# Predictions of a model fitted to DFT for possibly hypothetical materials (not calculations)

## Sr₂Zr₃GeO₁₀ (Pc), migration of the Sr vacancy, ion charge: 2, path: the easiest
ML-r2SCAN on a learned potential's paths results
activation barrier for hopping: 2.48 eV

## amorphous Si34S66
ML-r2SCAN results
remark: a learned potential made the glass
ε(0): 4.75